{"compound": "La2Ge", "space_group": "No. 189", "system": "V_Ge⁰, μ_Ge at the Ge-rich limit", "method": "ML-r²SCAN", "ΔE_f [eV]": 2.8}
{"compound": "ordered HfAl0.5In0.5", "space_group": "No. 194", "system": "V_Al⁰, μ_Al at the Al-rich limit", "method": "ML-r²SCAN", "ΔE_f [eV]": 2.7}
{"compound": "Mg2CdAs2", "space_group": "No. 73", "system": "V_Mg⁰, μ_Mg at the Mg-rich limit", "method": "ML-r2SCAN+rVV10", "ΔE_f [eV]": 3.1}
{"compound": "Y2Cu4Ge2O9", "space_group": "P-1", "system": "neutral O vacancy, O-rich", "method": "ML-r²SCAN", "ΔE_f [eV]": 3.6}
{"compound": "ScPt2Zn4", "space_group": "P42/mnm", "system": "neutral Zn vacancy, Zn-rich", "method": "ML-r²SCAN", "ΔE_f [eV]": 1.2}
{"compound": "Ag2HgGeTeSe3", "space_group": "No. 8", "system": "V_Se⁰, μ_Se at the Se-rich limit", "method": "ML-r2SCAN+rVV10", "ΔE_f [eV]": 1.4}
{"compound": "Zn7Cu2AgPd", "space_group": "I-4m2", "system": "neutral Cu vacancy, Cu-rich", "method": "ML-r²SCAN", "ΔE_f [eV]": 0.5}
{"compound": "LaZn3Ge", "space_group": "No. 107", "system": "V_La⁰, μ_La at the La-rich limit", "method": "ML-r²SCAN", "ΔE_f [eV]": 4.2}